Estimated by a model fitted to DFT

Q: What does surrogate HSE06 give for aluminum in place of one carbon atom next to scandium on the silicon site in 4H-SiC (P63mc)?
A: The neutral-state association energy is 1.43 eV.

Task: estimate the surrogate HSE06 result for the F_O-C_i pair in monoclinic HfO2.
Answer: binding energy in the neutral charge state 2.47 eV

Task: estimate the estimated HSE06 result for an interstitial Si atom directly beside the Ni interstitial in diamond cubic Si (remark: shallow levels aren't counted).
Answer: E(0/-1) − E_VBM 1.04 eV

Task: estimate the ML-estimated HSE06 result for the nearest-neighbour pair of Mn at a site normally held by Zr and Ga substituting for Zr in baddeleyite (ZrO2) (remark: shallow levels aren't counted).
Answer: thermodynamic -1/-2 level above the valence band 2.14 eV

Q: What does estimated HSE06 give for a complex of Li at a site normally held by Ga and the W_Ga substitutional defect at nearest-neighbour separation in wurtzite GaN (remark: shallow levels aren't counted)?
A: The CBM-referenced depth of ε(+2/+1) is 3.19 eV.

Task: estimate the ML-HSE06 result for an extra, interstitial F atom beside Fe at a Ga site in zinc-blende GaAs (F-43m) (remark: shallow levels aren't counted).
Answer: position of the -1/-2 level above the VBM 0.88 eV

Q: What does estimated HSE06 give for the C_i-Fe_i pair in theta-Al2O3 (remark: shallow levels aren't counted)?
A: The -1/-2 level, VBM-referenced is 5.77 eV.

Q: What does ML-HSE06 give for Se substituting for N beside substitutional Fe on the Al sublattice in 2H-AlN?
A: The binding energy with the Fermi level at the valence band's top is 0.08 eV.